Estimates, from a fitted model

Columns: ML-estimated bulk modulus B [GPa]; ML-estimated modulus of rigidity [GPa]; ML-estimated formation enthalpy [eV/atom]; ML-estimated thermal conductivity κ [W/m·K]
CsSb₃ | 12 6.7 -0.27 0.89
Sn₇Fe₃ | 90 48 -0.02 6.9
GaSr₂BrN₂ | 63 32 -1.26 2.44
silicon monoselenide | 27 17 -0.43 7.0
NdFeAsO0.49F0.51 | 90 46 -1.99 2.60
SrCs₆Si₄H₁₈O₂₁ | 27 13 -1.88 0.80
Cu₀.₇Ca₀.₃K₂F₄ | 42 20 -2.85 1.49
Rh₂Br₆ | 24 13 -0.59 1.96
Ta₀.₁Ti₀.₉ | 110 38 -0.01 12.2
Al1.8Fe0.2SiO5 | 180 100 -3.25 7.8
Fe2W3O8 | 150 62 -1.85 5.3
CuTa₂O₆ (space group P2₁/c) | 180 76 -2.59 4.44
CsAu₃Ce₂O₆ | 75 27 -1.97 2.09
neodymium dioxide | 160 64 -3.24 4.62
Zr₀.₉₅Sc₀.₀₅O₁.₉₅₂₄ | 180 90 -3.81 5.2
Gd₀.₂Lu₀.₈N | 190 140 -1.95 6.1